## a-(HfO₂)₀.₆₄₁(GeO₂)₀.₂₅₄(Ga₂O₃)₀.₁₀₅
ML-r2SCAN+rVV10 results
remark: a learned potential made the glass
ΔE_f: -2.96 eV per atom

## Lu₅Si₃/Si (111) stack, with In segregation
ML-r2SCAN with HSE06 band edges results
remark: this method failed a lab check
Φ_Bn: 0.31 eV

## SiO₂/HfO₂ (amorphous, oxide dipole layer with Cs/Ta = 50/50, Cs + Ta dose: 3.6×10¹⁴ atoms/cm²)
ML-DFT (r2SCAN) results
remark: a learned potential made the glass; this method failed a lab check; the HfO2 is largely crystalline
ΔV_th: -1.194 V

## Be1 Cd1 S2 [No. 33], at 300 K
ML-r2SCAN+rVV10 results
phonon thermal conductivity of the isotopically pure crystal: 8.1 W m⁻¹ K⁻¹

## Al₀.₆₂₅Ga₀.₃₇₅P–AlP heterointerface grown on AlP(001)
ML-HSE06+SOC results
remark: this method failed a lab check
electron barrier from Al₀.₆₂₅Ga₀.₃₇₅P into AlP: -0.22 eV

## CaTaO3F [P-1], Co on Ca's site
ML-r2SCAN with HSE06 band edges results
remark: further charges may be stable
trap level E_t − E_v (0/-1): 4.86 eV

## Ag3 In2 O12 V3 [No. 230]
ML-HSE06, on the structure from r2SCAN+U results
high-frequency dielectric constant ε_∞: 4.19

## H2 N4 O12 Ta2 [No. 14]
ML-r2SCAN+rVV10 results
average electron effective mass: 2.72 m_e

## SiO₂/HfO₂ (amorphous, oxide dipole layer with Ge/Sm = 50/50, Ge + Sm dose: 3.6×10¹⁴ atoms/cm²)
ML-DFT (r2SCAN) results
remark: a learned potential made the glass; this method failed a lab check; the HfO2 is largely crystalline
ΔV_th: -0.263 V

## Gd₂BiO₂ (001)/La₂Zr₂O₇ (110) interface
ML-r2SCAN+rVV10 with HSE06 band edges results
remark: this method failed a lab check; 4f levels left out
Φ_Bn: 1.32 eV

## Pd1 Pt4 V1 [No. 65]
ML-DFT (r2SCAN) results
plasma frequency: 4.61 eV

## amorphous Zn53Ga30W17 oxide
ML-DFT (r2SCAN) results
remark: a learned potential made the glass
ε(0): 12.5

## CaAl2O(BO3)2 [P-1]
ML-DFT (r2SCAN) results
high-frequency dielectric constant ε_∞: 2.44

## a-Ti₀.₈Be₀.₂O₁.₈/GaN
ML-r2SCAN with hybrid band edges results
remark: a learned potential made the glass; this method failed a lab check
conduction-band offset ΔE_c (Ti₀.₈Be₀.₂O₁.₈ relative to GaN): 0.67 eV

## Ag2BiPS4 [P1]
ML-DFT (r2SCAN) results
ε_s: 21.3

## K3Tm(AsO4)2 [C2/m], at 300 K
ML-DFT (r2SCAN) results
phonon thermal conductivity of the isotopically pure crystal: 1.32 W m⁻¹ K⁻¹

## In2 Pd1 Sr1 [No. 63], (010) slab
ML-DFT (LDA) results
workfunction: 2.82 eV

## As1 Au1 O3 [No. 20]
ML-DFT (r2SCAN) results
remark: without LO-TO splitting
maximum zone-center phonon frequency (no LO-TO splitting): 899 cm^-1

## C1 Ga1 Ti1 V1 [No. 186]
ML-DFT (r2SCAN) results
shear modulus μ: 126 GPa

## Ca3 Hg2 Ni3 Zn9 [No. 123]
ML-DFT (r2SCAN) results
shear modulus μ: 25.3 GPa

## monolayer HfS2 on Zn(10-10)
ML-r2SCAN+rVV10 with HSE06 band edges results
remark: this method failed a lab check
Φ_Bn: 0.29 eV

## a-(Al₂O₃)₀.₄₈₄(HfO₂)₀.₄₃₈(La₂O₃)₀.₀₇₈
ML-r2SCAN with HSE06's shift results
remark: a learned potential made the glass; this method failed a lab check
estimated optical gap E_opt from Tauc extrapolation: 5.96 eV

## Al (001) bonded to TaB (111) (CrB structure)
ML-r2SCAN+rVV10 results
remark: this method failed a lab check
work of separation: 3.34 J/m^2

## LaSc0.5In0.5O3/La0.5Y0.5Ga0.5Sc0.5O3 on KTaO3(001)
an ML model of a dielectric-dependent hybrid+SOC results
remark: this method failed a lab check
electron barrier from LaSc₀.₅In₀.₅O₃ into La₀.₅Y₀.₅Ga₀.₅Sc₀.₅O₃: 0.04 eV